Si0.5625Ge0.4375/MgS heterojunction grown on Si0.75Ge0.25(001) by ML-HSE06 + spin-orbit coupling (remark: this method failed a lab check) => band offset CBM(MgS) − CBM(Si0.5625Ge0.4375) 0.48 eV